ML estimates for materials that may not exist (not simulated directly).

Compound & Symmetry & System & Theory & Result \\
\hline
Cr2NiTe7 & C2/m & - & ML-r²SCAN+rVV10 & estimated band gap 0.00 eV \\
B₂BeHfO₆ & R3̄ & temperature: 300 & ML-r²SCAN & isotope-pure κph at T = 300 K, averaged over directions (BTE, r2SCAN) 12.2 W/mK \\